| compound | symmetry | case | functional | remark | result |
|---|---|---|---|---|---|
| Li3AlSiO4(O2) | P2_1/m, monoclinic | - | ML-HSE06 | - | predicted electronic band gap 5.66 eV |
| LiMoO2(PO4) | P21/c | (001) surface, from the bulk band edges | ML-r2SCAN | - | IP 8.54 eV |
| Ag(111) on a V-terminated cubic perovskite-structured SrVO3(001) substrate | - | - | ML-r2SCAN+rVV10 | this method failed a lab check | work of separation 0.93 J/m2 |
| C3H6N8Tl2O4 | P-1, triclinic | - | ML-r2SCAN+rVV10 | - | effective mass (holes) 5.9 m₀ |
| glassy Sr18.8La18.3Zr5.5O57.4 | - | - | ML-r2SCAN+rVV10 | a learned potential made the glass | dens. 5.31 g/cm³ |
| CaLa2Se4 | Fd-3m, cubic | - | ML-r2SCAN+rVV10 | - | effective mass (holes) 1.87 m₀ |
| LiNb5Co2Mo3O23 | R3, rhombohedral | - | ML-r2SCAN+U | - | predicted electronic band gap 1.47 eV |
| LaNaSeS | P2_1/c, monoclinic | evaluated at temperature T = 300 K | ML-r2SCAN | - | phonon thermal conductivity of the isotopically pure crystal 1.90 W/m-K |
| MgGa4Te7 | C2/c, monoclinic | - | ML-r2SCAN | - | predicted electronic band gap 1.02 eV |
| SrZn2(AsO4)2 | P2_1/c, monoclinic | Al_Zn | ML-r2SCAN with HSE06 band edges | further charges may be stable | (0/−) level relative to the valence band maximum 4.25 eV |
| FrFeAs2O2Se5 | P1 | - | ML-r2SCAN+rVV10 | - | average electron effective mass 7.7 m₀ |
| CaTeO3 | Pnma, orthorhombic | evaluated at temperature T = 300 K | ML-r2SCAN+U | - | phonon thermal conductivity of the isotopically pure crystal 2.92 W/m-K |